These calculated values have been blurred a little, so none is exact.

For Ga on Al's site next to a vacancy of O in alpha-Al2O3 (R-3c), approximate hybrid DFT (HSE06) gives the metastable E_CBM - E(+/0) as about 4.85 eV.
System: tin in cobalt at 400 K; functional: approximate DFT (r2SCAN); intergranular segregation free energy: -0.9 eV.
As for I-42m Ag2ZnSnS4(001) on P63/mmc WSe2(0001), the electron barrier from WSe2 into Ag2ZnSnS4 with approximate r2SCAN+rVV10 with HSE06 band edges comes out at about -0.3 eV.
The approximate DFT (r2SCAN) interfacial segregation energy relative to bulk AlAs for In substituting for Al or Ga at the AlAs/GaAs(001) interface (1.56 × 10¹⁴ atoms per square centimeter) is about -0.1 eV.
The migration barrier height along [0 1 0] obtained with approximate hybrid DFT (HSE06) for migration of the In interstitial in aluminum oxide (Al2O3) (C2/m, θ-phase, 1+ charge state) is 1.3 eV.
The approximate DFT (r2SCAN) functional places the upper bound to the energy barrier for migration in three dimensions for migration of the Pt interstitial in germania (GeO2) (P4_2/mnm, rutile, 2+ charge state) at about 1.7 eV.
Within the approximate hybrid DFT (HSE06) approximation, the complex binding energy (positive if bound) for neutral defects for Mg on Si's site next to O on N's site in beta-Si3N4 (P63/m) (remark: the host may rearrange around O_N(0)) takes the value 5.5 eV.
